CsKScInTe4 in No. 9 | ML-HSE06 hybrid DFT | estimated bandgap energy: 2.33 eV
CaSr30NiO32 in No. 123 | ML-HSE06 hybrid DFT | estimated bandgap energy: 4.24 eV
Y36CrMo5O72 in No. 2 | ML-HSE06 hybrid DFT | estimated bandgap energy: 2.19 eV
BaCa(CO3)2 in P321 | ML-HSE06 hybrid DFT | estimated bandgap energy: 6.17 eV
CsScS2 in No. 152 | ML-G0W0 with spin-orbit coupling | estimated bandgap energy: 4.58 eV
KSb2Se4 in P-1 | an ML model of an optimally tuned hybrid with spin-orbit coupling | estimated bandgap energy: 1.65 eV
Sr3In2(AsO4)4 in No. 14 | ML-HSE06 hybrid DFT | estimated bandgap energy: 4.82 eV
Cu6InO8Cl in Fm-3m | ML-HSE06 hybrid DFT | estimated bandgap energy: 0.00 eV
VO(AsO4)·2H2O in No. 7 | ML-HSE06 hybrid DFT | estimated bandgap energy: 4.04 eV
K5AgO2S in P4/mmm | ML-HSE06 hybrid DFT | estimated bandgap energy: 2.73 eV
CaIF in No. 129 | ML-HSE06 hybrid DFT | estimated bandgap energy: 5.08 eV
NaBeAs in No. 129 | ML-HSE06 hybrid DFT | estimated bandgap energy: 1.97 eV
Mn2Zn2PSeSBr in No. 17 | ML-GW (G₀W₀@r2SCAN) | estimated bandgap energy: 2.49 eV
CuTa3O8 in C2/c | ML-HSE06 hybrid DFT | estimated bandgap energy: 2.23 eV
Ba6Cu5Si8PO31 in No. 11 | ML-HSE06 hybrid DFT | estimated bandgap energy: 1.19 eV
K2SrNpO6 in No. 8 | ML-HSE06 hybrid DFT | estimated bandgap energy: 2.92 eV
ZnTi2O2(AsO4)2 in No. 14 | ML-HSE06 hybrid DFT | estimated bandgap energy: 4.93 eV
OsRhBeSi in No. 174 | ML-HSE06 hybrid DFT | estimated bandgap energy: 0.00 eV
MnSnCl4 in No. 12 | ML-HSE06 hybrid DFT | estimated bandgap energy: 3.54 eV
LaThGe12P12Ru8 in No. 204 | ML-GW (G₀W₀@r2SCAN) | estimated bandgap energy: 0.60 eV
InGa3Sb2As2 in C2 | ML-HSE06 hybrid DFT | estimated bandgap energy: 0.70 eV
Mn4CrGa6Fe4Pt24 in P4/mmm | ML-HSE06 hybrid DFT | estimated bandgap energy: 0.00 eV
BaBeOTe in No. 63 | ML-HSE06 hybrid DFT | estimated bandgap energy: 2.65 eV
HfSrSeS5 in No. 6 | ML-HSE06 hybrid DFT | estimated bandgap energy: 1.83 eV
Yb4AlP6PtAu8 in P-4m2 | ML-HSE06 hybrid DFT | estimated bandgap energy: 0.00 eV
Tl2SnTeO6 in No. 139 | ML-HSE06 hybrid DFT | estimated bandgap energy: 2.24 eV
KGaSnSi4P2 in No. 156 | ML-HSE06 hybrid DFT | estimated bandgap energy: 0.81 eV
YSbO4 in No. 15 | ML-HSE06 hybrid DFT | estimated bandgap energy: 4.33 eV
Cs5RbBr6 in No. 12 | ML-HSE06 hybrid DFT | estimated bandgap energy: 5.57 eV
GePt2O6 in No. 19 | ML-HSE06 hybrid DFT | estimated bandgap energy: 2.56 eV
Ni2Ge3Mo4N9 in No. 189 | ML-HSE06 hybrid DFT | estimated bandgap energy: 0.00 eV
KTlBa2I6 in R3 | ML-HSE06 hybrid DFT | estimated bandgap energy: 4.41 eV